Machine-learning estimates, not calculations

crystal & functional & remark & result \\
\hline
fcc Cu (110)/fcc Pt (111) interface & estimated r²SCAN+rVV10 & - & work per unit area to separate the interface into two free surfaces 4.03 J m⁻² \\
β-W (100)/orthorhombic MgSiN$_2$ (100) interface & estimated r²SCAN+rVV10 & this method failed a lab check: work of separation & work per unit area to separate the interface into two free surfaces 2.96 J m⁻² \\
Pnma TiB(001) on P-31c Ti3O(0001) & estimated r²SCAN+rVV10 & - & work per unit area to separate the interface into two free surfaces 4.81 J m⁻² \\
tetragonal Ta$_4$N$_5$ (100)/trigonal BaZnO$_2$ (10-10) interface & estimated r²SCAN+rVV10 & this method failed a lab check: work of separation & work per unit area to separate the interface into two free surfaces 2.22 J m⁻² \\
orthorhombic Ni$_3$B (011)/hexagonal Mo$_2$GaC (0001) interface & estimated r²SCAN+rVV10 & - & work per unit area to separate the interface into two free surfaces 5.1 J m⁻² \\
fcc Cu (111)/orthorhombic Ag$_2$SiO$_3$ (010) interface & estimated r²SCAN+rVV10 & this method failed a lab check: work of separation & work per unit area to separate the interface into two free surfaces 2.1 J m⁻² \\
Fd-3m YPt2(111) on P63mc GaN(10-10) & estimated r²SCAN+rVV10 & this method failed a lab check: work of separation & work per unit area to separate the interface into two free surfaces 2.5 J m⁻² \\
α-CdP$_2$ (100)/SiO$_2$ (001) (P4$_3$2$_1$2) interface & estimated r²SCAN+rVV10 & - & work per unit area to separate the interface into two free surfaces 1.8 J m⁻² \\
Ir (111)–cubic perovskite-structured KMgF$_3$ (110) interface & estimated r²SCAN+rVV10 & this method failed a lab check: a work of adhesion's change between two substrates & reversible work per unit area to separate the interface into two free surfaces 0.53 J m⁻² \\
R3c BiFeO3(11-20) on Pnma GdGaO3(001) & estimated r²SCAN+rVV10 & - & work per unit area to separate the interface into two free surfaces 3.26 J m⁻² \\
cubic Laves phase HfMo$_2$ (110)/orthorhombic LiC (011) interface & estimated r²SCAN+rVV10 & this method failed a lab check: work of separation & work per unit area to separate the interface into two free surfaces 2.17 J m⁻² \\
hexagonal Be (10-10)/tetragonal Nb$_4$N$_5$ (100) interface & estimated r²SCAN+rVV10 & - & work per unit area to separate the interface into two free surfaces 3.05 J m⁻² \\
B$_{27}$-TiB (001)/spinel ZnCr$_2$O$_4$ (100) interface & estimated r²SCAN+rVV10 & this method failed a lab check: work of separation & work per unit area to separate the interface into two free surfaces 4.8 J m⁻² \\
orthorhombic ZrTe$_5$ (010)/cubic MgAu (111) interface & estimated r²SCAN+rVV10 & - & work per unit area to separate the interface into two free surfaces 0.84 J m⁻² \\
tetragonal TmOI (001)/cubic GaAs (100) interface & estimated r²SCAN+rVV10 & - & work per unit area to separate the interface into two free surfaces 0.41 J m⁻² \\
fcc Rh (100)/trigonal BaMg$_2$P$_2$ (0001) interface & estimated r²SCAN+rVV10 & this method failed a lab check: work of separation & work per unit area to separate the interface into two free surfaces 2.81 J m⁻² \\